Estimated by a model fitted to DFT

At the ML-r2SCAN level, Fe_N–V_N pair in TaN (WC-type) shows a rate-limiting migration barrier of 4.58 eV.
According to ML-predicted HSE06, Li on the Be site beside La at a Be site in α-BeO has a binding energy (positive if they attract) (between neutral defects) of 8.26 eV.
At the surrogate HSE06 level, Ag substituting for Sn as a nearest neighbour of one Zr atom in place of a host Sn atom in rutile SnO2 (remark: shallow levels aren't counted) shows a transition level above valence band (-2/-3) of 2.03 eV.
According to surrogate HSE06, a complex of N replacing an O atom and a Cr_i interstitial in rock-salt MgO has a binding energy (positive if they attract) (N_O(-1) + Cr_i(0) → N_O–Cr_i(-1)) of 0.39 eV.
At the ML-estimated HSE06 level, Be on Al's site next to Mg on Al's site in alpha-Al2O3 shows a binding energy (positive if they attract) (Be_Al(+2) + Mg_Al(0) → Be_Al–Mg_Al(+2)) of 0.5 eV.
According to ML-predicted HSE06, the Hf vacancy and one Al atom in place of a host Hf atom side by side in polar orthorhombic HfO2 has a binding energy (positive if they attract) (Al_Hf(-1) + v_Hf(-4) → Al_Hf–v_Hf(-5)) of -0.02 eV.
According to surrogate HSE06, the 1NN complex of substitutional Hf on the Ga site with Sc at a site normally held by Ga in zinc-blende GaAs has a complex binding energy, Hf_Ga(+1) + Sc_Ga(0) → Hf_Ga–Sc_Ga(+1) of 0.04 eV.
According to ML-predicted HSE06, Mn on interstitial sites carrying total charge +1 in YOF (R-3m) (rhombohedral) has a rate-limiting migration barrier of 1.95 eV.